Surrogate-model predictions (not first-principles results).

We ran ML-r²SCAN+rVV10 on the (0001) trigonal MoWSe<sub>2</sub>S<sub>2</sub> surface [P-3m1] (from the bulk band edges) and found that its ionization potential is 5.25 eV.